These calculated values have been blurred a little, so none is exact.

Our approximate r2SCAN (VASP, relaxed) estimate of the energy change on segregation from the bulk for a substitutional tin impurity at the amorphous-Ti₀.₅₀Si₀.₅₀-on-Si contact (sample 23, atomic plane 2, Si site 3, first shell of 2 Ti and 3 Si) is about -0.45 eV.
This section concerns the 2D heterostructure MoSTe/MoTeSe (remark: this method failed a lab check: barrier for holes), whose VBM of MoTeSe relative to MoSTe in approximate r2SCAN+rVV10 with HSE06 band edges is -1.02 eV.
Question: For the GaAs/Ge(110) heterojunction with O incorporated interstitially at the interface (areal density 1.46 × 10¹⁴ cm⁻²), what is the energy of segregation from the germanium interior to the interface in approximate r2SCAN meta-GGA? Answer: about -0.2 eV.
Approximate r2SCAN+rVV10 with HSE06 band edges predicts the CBM of Ho₂O₃ relative to Gd₂O₃ for a cubic Ho₂O₃(110)/cubic Gd₂O₃(110) stack (remark: 4f levels left out) to be about 0.08 eV.
